glassy B$_{2}$O$_{3}$–ZnO–MgO (37 mol% B$_{2}$O$_{3}$, 49.3 mol% ZnO, 13.7 mol% MgO)
functional: ML-r²SCAN+rVV10
remark: a learned potential made the glass
density: 3.4 g/cm^3

MnNa$_{3}$H$_{5}$ (102) surface (I4/mcm), from the bulk band edges
functional: ML-r2SCAN meta-GGA
IP: 4.1 eV

amorphous Se42Al32Y26 oxynitride with 23% N
functional: an ML model of a learned potential
density: 4.2 g/cm^3

Ca2C12HCo (P-6m2)
functional: ML-r2SCAN meta-GGA
estimated band-gap energy: 0.0 eV

In$_{0.4375}$Al$_{0.375}$Ga$_{0.1875}$As$_{0.875}$Sb$_{0.125}$/In$_{0.25}$Al$_{0.75}$As$_{0.875}$Sb$_{0.125}$, pseudomorphic on AlSb(110)
functional: ML-HSE06+SOC
remark: this method failed a lab check
barrier height for holes going from In$_{0.4375}$Al$_{0.375}$Ga$_{0.1875}$As$_{0.875}$Sb$_{0.125}$ to In$_{0.25}$Al$_{0.75}$As$_{0.875}$Sb$_{0.125}$: 0.1 eV

a-ZrO$_{2}$ covered by Zr$_{3}$Pt, with 4.5 O/nm² at the interface
functional: ML-r2SCAN meta-GGA
remark: a learned potential made the glass
ideal work of separation with unrelaxed surfaces: 4.0 J m-2

fcc Cu, isolated In impurity
functional: ML-r2SCAN meta-GGA
solution energy E$_{sol}$ (elemental solute reference): 0.4 eV

Al$_{4}$SnO$_{7}$ (Pmn2$_{1}$), at 300 K
functional: ML-r2SCAN meta-GGA
k$_{L}$ (no isotope scattering): 7 W m-1 K-1

NaTa0.25Sb0.75O3/Ba0.5Sr0.5ZrO3 on La0.5Bi0.5ScO3(001)
functional: an ML model of a dielectric-dependent hybrid+SOC
remark: this method failed a lab check
barrier height for holes going from NaTa$_{0.25}$Sb$_{0.75}$O$_{3}$ to Ba$_{0.5}$Sr$_{0.5}$ZrO$_{3}$: 0.0 eV

Zr11WSi24 (C2)
functional: ML-DFT (PBEsol)
incompressibility: 145 GPa

interface between ZrNi and 3C-SiC (110)
functional: ML-r2SCAN meta-GGA
interface energy E$_{int}$: 1.6 J m-2

LaY$_{0.25}$Lu$_{0.75}$O$_{3}$/KNbO$_{3}$, pseudomorphic on PbHf$_{0.75}$Ti$_{0.25}$O$_{3}$(001)
functional: an ML model of a dielectric-dependent hybrid+SOC
remark: this method failed a lab check
barrier height for holes going from LaLu$_{0.75}$Y$_{0.25}$O$_{3}$ to KNbO$_{3}$: 0.1 eV

amorphous Ge25Ga17Te58
functional: ML-r²SCAN+D3
remark: a learned potential made the glass
energy of formation (E$_{form}$): -0.1 eV per atom

Sr-doped Ru at 450 K
functional: ML-r2SCAN meta-GGA
ΔG$_{seg}$ (bulk → GB): -1.7 eV

interface between ZrZn$_{2}$ and ZnO (0001)
functional: ML-r²SCAN with HSE06 band edges
remark: this method failed a lab check
electron injection barrier: -1.0 eV

SnPb (Immm)
functional: ML-PBEsol+SOC
bulk resistivity at room temperature: 18 μΩ-cm